None of the values below was calculated or measured; each is a machine-learned estimate of what the named method would yield. Some random noise has been added.

The estimated HSE06 functional places the pair stabilization energy (energy saved by combining two neutral defects into a neutral complex) for one C atom adsorbed on the sheet paired with a single Nb atom replacing Mo at nearest-neighbour distance in monolayer MoS<sub>2</sub> at -0.09 eV.
Entry for Si on W's site next to interstitial F in 2H-WS2 (P63/mmc): estimated HSE06 binding energy (positive means attraction) for neutral defects = about 1.3 eV.
Entry for NiAl(110) on MoSi<sub>2</sub>(001) (molybdenum disilicide type) with C at a coverage of 0.40 ML trapped beneath the film (remark: not checked against measurements): estimated r²SCAN relaxed separation work (lower of the values for leaving the impurity on the film or on the substrate) = about 2.02 J/m².
Using estimated HSE06, we find that the binding energy (positive if they attract) (between neutral defects) for a substitutional sulfur atom adjacent to a vanadium interstitial defect in Si is 0.99 eV.
